Estimates for ideal, clean interfaces

* P63/mmc PdTe(10-10) on Pm-3m MgAg(111): ML-r²SCAN+rVV10 work of separation 1.7 J/m²
* tetragonal Hf2Ge(112)/tetragonal TiAl3(001) junction: ML-r²SCAN+rVV10 work of separation 3.08 J/m²